BeHfTe (P4/nmm), (102) face / ML-r2SCAN+rVV10 / surface energy 0.79 J/m2
Li2TiN2 (I41/acd), (112) face / ML-r²SCAN / surface energy 1.38 J/m2
CuHgBSe3 (P21), (10-2) surface / ML-r2SCAN+rVV10 / surface energy 0.35 J/m2
SrNi (R-3m), (10-17) face / ML-r²SCAN / surface energy 0.55 J/m2
Sc2Zn2In (P4/mbm), (100) surface / ML-r²SCAN / surface energy 1.42 J/m2
CaGeO3 (calcium metagermanate) (Pnma), (101) face / ML-r²SCAN / surface energy 1.23 J/m2
TmBiTe3 (R3m), (0001) surface / ML-r²SCAN / surface energy 0.05 J/m2
Na2BiNbO6 (R3), (10-10) face / ML-r²SCAN / surface energy 0.82 J/m2